Li4MgSi2Se7 (space group Cc) was studied in ML-r2SCAN, where its predicted bandgap equals 3.1 eV.
Within ML-r2SCAN, Ca1 Se4 Y2 (space group No. 62) is found to have a predicted bandgap of 1.7 eV.
Within ML-r²SCANh, Bi17 La1 O36 Sc6 (space group No. 1) is found to have a predicted bandgap of 3.4 eV.
Within ML-r2SCAN, Ce4 Nd6 O21 Th2 (space group No. 13) (remark: 4f levels left out) is found to have a predicted bandgap of 2.3 eV.